Surrogate-model predictions

Crystal & Space group & Case & Functional & Remark & Result \\
\hline
zinc-blende ZnSe & F-43m & Cd on Zn's site next to interstitial Cl & estimated HSE06 hybrid DFT & - & E$_b$ (positive = bound) for E$_F$ at the CBM 0.17 eV \\
zinc-blende SiGe & F-43m & interstitial Co next to interstitial Ni, an ordered alloy & ML-predicted HSE06 hybrid DFT & - & E$_b$ (positive = bound) for Co$_{i}^{+}$ + Ni$_{i}^{0}$ ⇌ (Co$_{i}$–Ni$_{i}$)$^{+}$ 0.19 eV \\
IGZO & P2/m & pair made of a substitutional Mg impurity at the Zn site and an O self-interstitial, an ordered alloy & ML-predicted HSE06 hybrid DFT & shallow levels aren't counted & E(0/2−) - E$_{VBM}$ 2.69 eV \\
monoclinic hafnium oxide & - & pair made of a substitutional C impurity at the Hf site and a substitutional S impurity at the O site & ML-HSE06 hybrid DFT & shallow levels aren't counted & E(4+/2+) - E$_{VBM}$ 2.07 eV \\
quartz (silica) & P3$_2$21 & pair made of N in an interstitial position and Na in an interstitial position & ML-predicted HSE06 hybrid DFT & shallow levels aren't counted & E(+/0) - E$_{VBM}$ 2.59 eV \\
m-zirconia & - & pair made of a substitutional Na impurity at the Zr site and a substitutional Sc impurity at the Zr site & ML-predicted HSE06 hybrid DFT & shallow levels aren't counted & E(−/2−) - E$_{VBM}$ 1.22 eV \\
CuAu-I ordered In$_{0.5}$Ga$_{0.5}$As & P$\bar{4}$m2 & pair made of a substitutional Si impurity at the In site and Cr in an interstitial position, an ordered alloy & ML-estimated HSE06 hybrid DFT & - & E$_b$ (positive = bound) for E$_F$ at midgap -0.23 eV \\
4H-silicon carbide & - & pair made of a substitutional Ba impurity at the Si site and N in an interstitial position & ML-predicted HSE06 hybrid DFT & shallow levels aren't counted & E(−/2−) - E$_{VBM}$ 2.6 eV \\
fluorite ceria & - & pair made of Na in an interstitial position and Ni in an interstitial position & estimated HSE06 hybrid DFT & - & E$_b$ (positive = bound) for Na$_{i}^{+}$ + Ni$_{i}^{+}$ ⇌ (Na$_{i}$–Ni$_{i}$)$^{2+}$ 0.09 eV \\
rocksalt magnesium oxide & - & pair made of a substitutional F impurity at the O site and a substitutional K impurity at the Mg site & ML-HSE06 hybrid DFT & - & E$_b$ (positive = bound) for F$_{O}^{+}$ + K$_{Mg}^{0}$ ⇌ (F$_{O}$–K$_{Mg}$)$^{+}$ 0.58 eV \\
cubic aluminum arsenide & - & pair made of a substitutional Fe impurity at the Al site and a substitutional Mn impurity at the Al site & ML-predicted HSE06 hybrid DFT & - & E$_b$ (positive = bound) for Fe$_{Al}^{0}$ + Mn$_{Al}^{-}$ ⇌ (Fe$_{Al}$–Mn$_{Al}$)$^{-}$ 0.25 eV \\
hexagonal boron nitride & - & pair made of a substitutional Mo impurity at the B site and a substitutional Nb impurity at the B site & ML-HSE06 hybrid DFT & - & E$_b$ (positive = bound) for Mo$_{B}^{-}$ + Nb$_{B}^{-}$ ⇌ (Mo$_{B}$–Nb$_{B}$)$^{2-}$ 1.49 eV \\